Provenance: each value below was estimated by a machine-learned model emulating the named method, and none was calculated or measured. Some random noise has been added.

The estimated r2SCAN meta-GGA number for the segregation energy (best interface site versus semiconductor bulk, negative values favour pile-up) of the CaSi (CrB type)/Ge(001) heterointerface hosting the Al-on-Ge substitution (remark: an idealized interface) is -0.78 eV.
[estimated HSE06 hybrid DFT] The binding energy for neutral pair from neutral constituents (energy released on pairing) for chlorine replacing oxygen adjacent to cobalt in an interstitial position in monoclinic zirconia is about -0.7 eV.
The estimated HSE06 hybrid DFT result for the stepwise interstitial binding energy of the defect in diamond-cubic Ge made by adding an interstitial vanadium atom to a vacancy whose nearest neighbours include four Al (remark: all defects neutral) is 2.12 eV.
Modelling the P_Si substitutional defect where TaSn₂ (relaxed from COD 1527604) meets SiGe(001) (remark: an idealized interface) with estimated r2SCAN meta-GGA, one finds that the interfacial dopant segregation energy is about -0.9 eV.
Estimated r2SCAN+rVV10 predicts the film-substrate work of separation (including relaxation, with the impurity remaining on the surface where it is more stable) for a layer of Pt(001) on a substrate of SrHfO₃(001) with 10.6 C atoms per square nanometre sandwiched between them (remark: this method failed a lab check: a work of adhesion's change between two substrates) to be 1.9 J/m².
Here the Eb (neutral pair from neutral constituents, > 0 is attractive) for Cl on N's site next to interstitial Na in h-BN (P63/mmc) is given by estimated HSE06 hybrid DFT as 1.69 eV.
Based on estimated HSE06 hybrid DFT, the association energy (neutral defects, positive if bound) for interstitial Cu next to interstitial Ti in 2H-WS2 (P63/mmc) is estimated at about 0.8 eV.
What does estimated r2SCAN+rVV10 give for the work of separation after relaxation of the Ag(111)/ε-TaN-type TaN(10-11) interface after the addition of Mn at 1/2 monolayer coverage (remark: this method has passed no lab check, and failed one on pairs that react)? about 2.7 J/m².
